Output of a DFT surrogate for possibly hypothetical materials (not simulated directly):

ordered In0.5Ga0.5AlO3 [Cm, #8] / ML-HSE06 hybrid DFT / high-frequency dielectric constant ε_∞: 3.3
YGa2CrS6 [R3, #146] / ML-HSE06 hybrid DFT / estimated bandgap: 2.3 eV
Li(110) on SrMoO4(112) (scheelite structure) / ML-r2SCAN+rVV10 with HSE06 band edges / Schottky barrier height for electrons: 0.5 eV
YSc7Ge2Se6 [I4/mmm, #139] / ML-r2SCAN meta-GGA / room-temperature resistivity: 26 μΩ cm
chromium phosphate (CrPO4) [Cmcm, #63], at a temperature of 300 K / ML-r2SCAN+U / κ_lat without phonon-isotope scattering: 32 W/mK
junction between InAs0.875Sb0.125 and In0.375Al0.625As0.8125Sb0.1875 on InAs(001) / ML-HSE06+SOC (remark: this method failed a lab check) / VBO (InAs0.875Sb0.125 relative to In0.375Al0.625As0.8125Sb0.1875): 0.1 eV
LuPrO3 [C2/c, #15], vacancy on the praseodymium sublattice (V_{Pr}) / ML-HSE06 hybrid DFT (remark: further charges may be stable; 4f levels left out) / (1+/0) level relative to the valence band maximum: 0.9 eV
Np3Se4 [R-3m], (0001) surface / an ML model of the study of adsorption in HSE06+D4 (starting from r2SCAN+rVV10's structures) / CO adsorption energy (HSE06+D4): -0.6 eV
a-(In2O3)0.94(Na2O)0.06 / ML-r2SCAN meta-GGA (remark: a learned potential made the glass) / static relative permittivity ε_r: 16
PdSe2O5 [C2/c, #15], chlorine atom occupying an oxygen lattice site (Cl_{O}) / ML-HSE06 hybrid DFT (remark: further charges may be stable) / (1+/0) level relative to the valence band maximum: 1.9 eV
a-Ga6Ge45Te49 (at.%) / ML-r2SCAN meta-GGA (remark: a learned potential made the glass) / static relative permittivity ε_r: 28
Zr3RhFe3 [C2/m, #12] / ML-r2SCAN meta-GGA / G: 44 GPa
RbCdF3 [Pm-3m] / ML-r2SCAN meta-GGA / hole effective mass m_p*: 1.1 m_e
Y6Zr3Ti3Ga8Mo3Au7 [P4mm, #99] / ML-r2SCAN meta-GGA / G: 49 GPa
film of OsB2 on ZnS(001) / ML-r2SCAN with HSE06 band edges (remark: this method failed a lab check) / Schottky barrier height for electrons: 1.2 eV
ordered Mg0.5Zn0.5Se [Pna21, #33], iron atom occupying a magnesium lattice site (Fe_{Mg}) / ML-HSE06 hybrid DFT (remark: further charges may be stable) / (0/1−) level relative to the valence band maximum: 2.9 eV